# ML estimates for materials that may not exist

[ML-r2SCAN meta-GGA] La3IrCd3 (R-3), (0001) surface: work function Φ = 2.91 eV
[an ML model of a dielectric-dependent hybrid + SOC] AgNbO3/ScLuO3 heterojunction (substrate: BaSn0.5Ti0.5O3(001)) (remark: this method failed a lab check): conduction band offset Ec(ScLuO3) − Ec(AgNbO3) = 3.54 eV
[ML-r2SCAN on a learned potential's paths] VTa3C4 (I4/mmm), C migration by the vacancy mechanism, path: the easiest: E_mig = 3.11 eV
[an ML model of a dielectric-dependent hybrid + SOC] β-Ga2O3/β-AlGaO3 heterojunction (substrate: β-Al0.5Ga1.5O3(001)) (remark: this method failed a lab check): valence band offset Ev(β-Ga2O3) − Ev(β-AlGaO3) = 0.11 eV
[ML-r2SCAN with HSE06 band edges] VAu2/H-terminated diamond(111) stack (remark: this method failed a lab check): barrier height ΦBn = 4.78 eV
[ML-r2SCAN meta-GGA] omega-phase Ti, dilute Ag solute: impurity solution energy relative to its pure element = 0.46 eV
[an ML model of the study of a defect (r2SCAN, against HSE06's band edges)] La2O3 (P-3m1), interstitial H (remark: further charges may be stable): formation energy of the defect with the Fermi level at mid-gap, under growth conditions that favour it = 1.00 eV
[ML-r2SCAN on a learned potential's paths] LiU3O8 (#38), Li diffusing interstitially, ion charge: 2, path: the easiest: E_mig = 0.53 eV
[ML-r2SCAN+rVV10] LaCd3As3 (#194): shear modulus G = 30.2 GPa
[ML-DFT (PBEsol)] TiSi2Ge3As4P2 (C2), (110) surface: γ_surf = 0.81 J/m²
[ML-r2SCAN meta-GGA] crystalline Al on a ZrO2 substrate, with 4.5 O/nm² at the interface (remark: a learned potential made the glass): W_sep (unrelaxed) = 3.33 J/m²
[ML-r2SCAN+rVV10] Au(110)/Ta3N5(001) junction (remark: this method failed a lab check): W_sep = 1.54 J/m²